Estimated by a model fitted to DFT

Si2N2O (space group Cmc21), Sr on Si's site next to interstitial Ni by estimated HSE (remark: shallow levels aren't counted) => transition level above valence band (+2/+1) 0.17 eV
4H-SiC, complex of a Re dopant on a C site and an In dopant on a C site by ML-HSE (remark: shallow levels aren't counted) => transition level above valence band (0/-1) 2.89 eV
MgO, complex of an O self-interstitial and F at an interstitial site by ML-estimated HSE (remark: shallow levels aren't counted) => transition level above valence band (+1/0) 1.32 eV
AlN, complex of a Lu dopant on an Al site and a Fe dopant on an Al site by ML-HSE (remark: shallow levels aren't counted) => transition level above valence band (+1/0) 0.52 eV